ML estimates for possibly hypothetical materials (not simulated directly).

[ML-r²SCAN] Pd2GaAl(10-1) slab [P21]: work function = 4.63 eV
[ML-r²SCAN] W2MoAl2Si4(001) slab [C222]: work function = 4.12 eV